# A fitted model's guesses for materials that may not exist (not simulated directly)

Calculations on MgSiO2(CN2) in Cm with ML-PBE0 yield a static ε_r of 5.3.
With ML-r²SCANh, we obtain for Ce2N2Te in I4/mmm a static ε_r of 45.
Calculations on Ag2ZnSnS4 (silver zinc tin sulfide) in P-42m with ML-r2SCAN meta-GGA yield a static ε_r of 10.
Calculations on Pa3Ta4V4O27 in Cm with ML-r²SCAN+U, with HSE06's ε∞ yield a static ε_r of 22.